ML-r2SCAN+rVV10 gives SrReBr₄ (Cmcm, no. 63) a cohesive energy of 3.87 eV atom⁻¹.

ML-r2SCAN+rVV10 predicts that Rb₂In₂BiAs (P4mm, no. 99) has a cohesive energy of 2.50 eV atom⁻¹.

ML-DFT-r2SCAN predicts that Zr₄ZnGa (Cm, no. 8) has a cohesive energy of 4.83 eV atom⁻¹.

ML-r2SCAN+rVV10 predicts that CsGe (R3̄m, no. 166) has a cohesive energy of 2.73 eV atom⁻¹.

ML-DFT-r2SCAN gives Cs2NaAlF6 (Fm-3m) a cohesive energy of 4.57 eV atom⁻¹.

ML-r2SCAN+rVV10 predicts that Mn6GaSnC2 (P4/mmm) has a cohesive energy of 4.36 eV atom⁻¹.

ML-DFT-r2SCAN predicts that La₅In (P4/mmm, no. 123) has a cohesive energy of 3.85 eV atom⁻¹.

ML-DFT-r2SCAN gives YPd₄Ga₃ (R3̄m, no. 166) a cohesive energy of 4.39 eV atom⁻¹.

ML-DFT-r2SCAN predicts that Zr₄RhZn (I422, no. 97) has a cohesive energy of 5.35 eV atom⁻¹.

ML-DFT-r2SCAN gives SmNiBN (P4/nmm, no. 129) a cohesive energy of 6.05 eV atom⁻¹.

ML-DFT-r2SCAN predicts that Ba₂Li₂HfSe₅ (C2/m, no. 12) has a cohesive energy of 4.50 eV atom⁻¹.

ML-DFT-r2SCAN gives SrMgGdScO6 (P-1) a cohesive energy of 5.98 eV atom⁻¹.

ML-DFT-r2SCAN predicts that Ba8Si7Rh3 (Cmmm) has a cohesive energy of 4.20 eV atom⁻¹.

ML-r2SCAN+rVV10 gives Na3Y2InB4S6O6 (C2/m) a cohesive energy of 5.56 eV atom⁻¹.

ML-DFT-r2SCAN gives SrCa2YAu4 (R-3m) a cohesive energy of 3.81 eV atom⁻¹.

ML-DFT-r2SCAN predicts that Ba2N (Pnma) has a cohesive energy of 3.46 eV atom⁻¹.